A fitted model's guesses for materials that may not exist.

With ML-r²SCAN+rVV10, we obtain for single-layer PdSe2/Co (10-10) a unrelaxed work of separation of 3.57 J/m². Calculations on single-layer WSi2N4/TiN (100) with ML-r²SCAN+rVV10 yield a unrelaxed work of separation of 0.46 J/m². With ML-r²SCAN+rVV10, we obtain for single-layer BiOI/W (110) a unrelaxed work of separation of 0.79 J/m². With ML-r²SCAN+rVV10, we obtain for single-layer ZrNCl/Bi (0001) a unrelaxed work of separation of 0.21 J/m². With ML-r²SCAN+rVV10, we obtain for single-layer WS2/Nb2CS2 a unrelaxed work of separation of 0.33 J/m². Calculations on single-layer MoSe2/NiSi2 (111) with ML-r²SCAN+rVV10 yield a unrelaxed work of separation of 0.39 J/m². With ML-r²SCAN+rVV10, we obtain for single-layer phosphorene/Tl (0001) a unrelaxed work of separation of 0.54 J/m². Calculations on monolayer ZrNCl on VN(100) with ML-r²SCAN+rVV10 yield a unrelaxed work of separation of 0.54 J/m². With ML-r²SCAN+rVV10, we obtain for single-layer SnSe/Pd (110) a unrelaxed work of separation of 3.11 J/m². Calculations on single-layer SnS/Ti (10-11) with ML-r²SCAN+rVV10 yield a unrelaxed work of separation of 4.85 J/m². Calculations on single-layer GaSe/Mo (110) with ML-r²SCAN+rVV10 yield a unrelaxed work of separation of 1.36 J/m². Calculations on single-layer SnSe2/HfTe2 with ML-r²SCAN+rVV10 yield a unrelaxed work of separation of 0.22 J/m².